# Estimates from a network trained on simulations for real and hypothetical materials

Q: What does ML-DFT-r2SCAN give for Mo2C on ZnS(001)?
A: The interfacial energy γ is 1.52 J m⁻².

Task: estimate the ML-DFT-r2SCAN result for an InBi/ZnSe (001) stack.
Answer: interfacial energy γ 0.28 J m⁻²

Task: estimate the ML-DFT-r2SCAN result for a Cu$_{2}$Sb/CdS (000$\bar{1}$) stack.
Answer: interfacial energy γ 0.42 J m⁻²

Task: estimate the ML-DFT-r2SCAN result for a Sc$_{5}$Si$_{3}$/CdZnTe$_{2}$ (001) stack.
Answer: interfacial energy γ -0.19 J m⁻²

Q: What does ML-DFT-r2SCAN give for a ZrRu/BP (110) stack?
A: The interfacial energy γ is 1.11 J m⁻².

Q: What does ML-DFT-r2SCAN give for an Y$_{5}$Si$_{3}$/diamond (001) stack?
A: The interfacial energy γ is 3.45 J m⁻².

Task: estimate the ML-DFT-r2SCAN result for an YRh/InGaAs$_{2}$ (001) stack.
Answer: interfacial energy γ -0.41 J m⁻²

Task: estimate the ML-DFT-r2SCAN result for a Rh/3C-SiC (001) stack.
Answer: interfacial energy γ 0.53 J m⁻²

Q: What does ML-DFT-r2SCAN give for a MoNi$_{4}$/GaN (0001) stack?
A: The interfacial energy γ is 2.07 J m⁻².

Task: estimate the ML-DFT-r2SCAN result for an OsO$_{2}$/Si (001) stack.
Answer: interfacial energy γ -3.89 J m⁻²

Task: estimate the ML-DFT-r2SCAN result for Cu3Se2 on c-BN(110).
Answer: interfacial energy γ 3.36 J m⁻²

Task: estimate the ML-DFT-r2SCAN result for a La$_{2}$Ni$_{3}$/β-Ga$_{2}$O$_{3}$ (100) stack.
Answer: interfacial energy γ -3.63 J m⁻²

Task: estimate the ML-DFT-r2SCAN result for a V/InGaP$_{2}$ (110) stack.
Answer: interfacial energy γ -0.37 J m⁻²

Task: estimate the ML-DFT-r2SCAN result for a V$_{3}$B$_{2}$/F-terminated diamond (110) stack.
Answer: interfacial energy γ -2.34 J m⁻²

Task: estimate the ML-DFT-r2SCAN result for a ScPd/GaP (001) stack.
Answer: interfacial energy γ -0.06 J m⁻²

Task: estimate the ML-DFT-r2SCAN result for a Sr$_{5}$Si$_{3}$/AlGaN$_{2}$ (000$\bar{1}$) stack.
Answer: interfacial energy γ 1.00 J m⁻²

Task: estimate the ML-DFT-r2SCAN result for a Nb$_{3}$Au$_{2}$/AlSb (001) stack.
Answer: interfacial energy γ 0.71 J m⁻²

Task: estimate the ML-DFT-r2SCAN result for ScRu on GaSb(001).
Answer: interfacial energy γ -0.31 J m⁻²

Task: estimate the ML-DFT-r2SCAN result for an Yb$_{3}$Ge$_{5}$/β-Ga$_{2}$O$_{3}$ (001) stack.
Answer: interfacial energy γ -1.65 J m⁻²

Task: estimate the ML-DFT-r2SCAN result for a Be/ZnSe (110) stack.
Answer: interfacial energy γ 1.69 J m⁻²

Task: estimate the ML-DFT-r2SCAN result for TaNi2 on Si(001), with segregated In.
Answer: interfacial energy γ 0.39 J m⁻²

Task: estimate the ML-DFT-r2SCAN result for TiGe2 on In2AsP(001).
Answer: interfacial energy γ 0.81 J m⁻²

Task: estimate the ML-DFT-r2SCAN result for WB on ZnO(10-10).
Answer: interfacial energy γ 2.06 J m⁻²

Q: What does ML-DFT-r2SCAN give for a HfPd$_{3}$/AlN (0001) stack?
A: The interfacial energy γ is 2.18 J m⁻².

Q: What does ML-DFT-r2SCAN give for a WIr/GaN (10$\bar{1}$0) stack?
A: The interfacial energy γ is 2.44 J m⁻².

Task: estimate the ML-DFT-r2SCAN result for a NbCr$_{2}$/AlGaAs$_{2}$ (001) stack.
Answer: interfacial energy γ 0.80 J m⁻²

Task: estimate the ML-DFT-r2SCAN result for YCu2 on GaP(110).
Answer: interfacial energy γ -0.81 J m⁻²

Task: estimate the ML-DFT-r2SCAN result for an YAg/InAlP$_{2}$ (110) stack.
Answer: interfacial energy γ -1.32 J m⁻²

Q: What does ML-DFT-r2SCAN give for a WGe$_{2}$/Si (001) stack, with Mo segregated at the interface?
A: The interfacial energy γ is 1.02 J m⁻².

Task: estimate the ML-DFT-r2SCAN result for a Lu/Si (001) stack, with In segregated at the interface.
Answer: interfacial energy γ -1.45 J m⁻²

Q: What does ML-DFT-r2SCAN give for Y2In on AlSb(001)?
A: The interfacial energy γ is -0.73 J m⁻².

Task: estimate the ML-DFT-r2SCAN result for a La$_{5}$Si$_{3}$/ZnTe (001) stack.
Answer: interfacial energy γ -1.34 J m⁻²